Approximate values: calculated results with some random noise added.

Approximate r2SCAN+rVV10 with HSE06 band edges predicts the CBO (SiC₂N₄ relative to ZnGeP₂) for cubic SiC₂N₄(110)/tetragonal ZnGeP₂(110) to be about 1.51 eV.
In the approximate r2SCAN+rVV10 with HSE06 band edges description of R-3 Te4O9(0001) on F-43m InSb(111)A, the CBO (Te₄O₉ relative to InSb) is about 0.35 eV.
In this work, the CBO (ZnSnAs₂ relative to Si₃N₄) for I-42d ZnSnAs2(101) on P63/m Si3N4(11-20) at the approximate r2SCAN+rVV10 with HSE06 band edges level is -2.7 eV.
The approximate r2SCAN+rVV10 with HSE06 band edges CBO (Bi₂GeTe₄ relative to PbF₂) for rhombohedral Bi₂GeTe₄(0001)/cubic PbF₂(111) is -2.40 eV.
The approximate r2SCAN+rVV10 with HSE06 band edges functional places the CBO (AlN relative to RbErS₂) for hexagonal AlN(101̄0)/rhombohedral RbErS₂(101̄1) (remark: 4f levels left out) at about 1.8 eV.
The approximate r2SCAN+rVV10 with HSE06 band edges number for the CBO (ZnIn₂Te₄ relative to BP) of tetragonal ZnIn₂Te₄(100)/cubic BP(100) is -0.13 eV.
